BL ThNBr / ML-r²SCAN+rVV10 (remark: this method failed a lab check) / work of separation 0.37 J/m²
Ba3 Ge4 P6 (P2_1/m, monoclinic), T/K = 300 / ML-DFT-r2SCAN / isotopically pure lattice thermal conductivity 1.1 W/(m K)
Mn1 Nb1 Sn4 (P6_222, hexagonal) / ML-DFT-r2SCAN / shear modulus 48 GPa
Mo2 Re1 S4 (001) surface (P-1, triclinic), from the bulk band edges / ML-DFT-r2SCAN / ionization potential 5.4 eV
I4/mcm CuAl2(211) on Pnma CaTiO3(010) / ML-r²SCAN+rVV10 (remark: this method failed a lab check) / work of separation 1.6 J/m²
Bi3 Cl1 F1 O8 Sb3 (Cm, monoclinic) / ML-DFT-r2SCAN / predicted band gap 2.4 eV
KNiF4 (Fm-3m), at 300 K / ML-r²SCAN+U / isotopically pure lattice thermal conductivity 1.9 W/(m K)
Ba1 Cs1 Se4 Ta1 (P2_1/m, monoclinic) / ML-r²SCAN+rVV10 / predicted band gap 2.4 eV
Ni2Si/c-BN (110) / ML-DFT-r2SCAN / interface energy 4.0 J/m²
P2 Rb2 Ti1 (101) surface (Ibam, orthorhombic) / ML-DFT-r2SCAN / ionization potential 2.9 eV
Nb3C2P2 (P63mc), (0001) surface / ML-r²SCAN+rVV10 / surface energy 1.3 J/m²
Al1 B1 Ge3 O9 (0001) surface (R-3, rhombohedral) / ML-DFT-r2SCAN / ionization potential 7.4 eV
In0.5625Ga0.4375As/In0.0625Al0.5Ga0.4375As0.6875Sb0.3125 heterojunction, coherently strained to (001)-oriented InP / ML-HSE06+SOC (remark: this method failed a lab check) / hole barrier from the first layer into the second -0.1 eV
amorphous 36.2Y2O3·58.2SiO2·5.7Al2O3 / ML-DFT-HSE06 (remark: a learned potential made the glass) / predicted gap with tail states 5.6 eV
Nb3TeI7 (P3m1), interstitial In / an ML model of the study of a defect (r²SCAN+rVV10, against HSE06's band edges) (remark: further charges may be stable) / defect's formation energy in mid-gap, under the growth that favours it 1.6 eV
amorphous In20S56Se24 / ML-r²SCAN+rVV10 (remark: a learned potential made the glass) / Young's modulus 22 GPa